Rough figures, taken from calculations and perturbed at random.

Next is Cr migration by the interstitial mechanism in BAs (F-43m, zinc-blende, charge 0) (remark: At the highest saddle the closed shell isn't the lowest electronic state; If the spin changes on the way, to 4 unpaired electrons, the barrier in r2SCAN could be as low as 1.86 eV; If the spin changes on the way, to 4 unpaired electrons, the barrier in HSE06 could be as low as 1.51 eV; If the spin changes on the way, to 2 unpaired electrons, the barrier in r2SCAN in the smaller cell could be as low as 2.58 eV), where approximate DFT-r2SCAN puts the 3D migration barrier at 3.4 eV.
For diffusion of interstitial C in β-Ga2O3 (neutral), the migration barrier Em in the [0 1 0] direction at the approximate DFT-HSE06 level of theory is 2.0 eV.
The approximate DFT-HSE06 result for the migration barrier Em in the [0 1 0] direction of diffusion of interstitial Co in θ-Al2O3 (neutral, unpaired electrons: 1) is about 0.28 eV.
In this work, the migration energy in the (1 0 0) plane for Ni migration by the interstitial mechanism in ZrO2 (P21/c, monoclinic, charge 0) at the approximate DFT-HSE06 level is about 1.4 eV.
The entry for diffusion of interstitial W in zircon-type O4SiZr (+2 charge state, unpaired electrons: 2) (remark: If the spin changes on the way, to 0 unpaired electrons, the barrier in r2SCAN could be as low as 0.99 eV; If the spin changes on the way, to 0 unpaired electrons, the barrier in HSE06 could be as low as 1.05 eV) records the approximate DFT-HSE06 migration barrier Em in the [0 0 1] direction as 1.3 eV.
Property: 3D migration barrier; system: diffusion of interstitial P in corundum Al2O3 (-1 charge state); approximate DFT-HSE06 value: 1.25 eV.
For diffusion of interstitial Mg in hexagonal La2O3 (+2 charge state) (remark: The lowest form's or the saddle's largest moves, in the smaller cell and then in HSE06, add up to over 0.8 Å, so HSE06's value is less sure), the approximate DFT-r2SCAN migration energy in the (0 0 1) plane is about 1.21 eV.
In the approximate DFT-r2SCAN description of vacancy-assisted diffusion of substitutional S on O sites in rutile GeO2 (+2 charge state), the migration energy in the (0 0 1) plane is about 1.68 eV.
At the approximate DFT-HSE06 level, the migration barrier Em in the [0 0 1] direction for diffusion of interstitial H in orthorhombic N2OSi2 (+1 charge state) is 1.59 eV.
Our approximate DFT-r2SCAN estimate of the migration energy in the (0 0 1) plane for diffusion of interstitial Si in bulk 2H-S2W (+2 charge state) (remark: r2SCAN's barrier changed by -0.11 eV from the smaller supercell to the larger, so it may not be converged in the cell's size) is about 1.9 eV.
Our approximate DFT-HSE06 estimate of the 3D migration barrier for diffusion of interstitial Ca in garnet Al5O12Y3 (+2 charge state) is about 1.21 eV.
With approximate DFT-r2SCAN, the migration energy in the (0 0 1) plane for diffusion of interstitial Cr in wurtzite OZn (+3 charge state, unpaired electrons: 3) is about 1.3 eV.
